Estimates for ideal, clean interfaces

Task: estimate the ML-estimated r2SCAN+rVV10 result for P63/mmc AgAlO2(10-10) on Pm-3m ScF3(110).
Answer: ideal work of separation 0.68 J/m2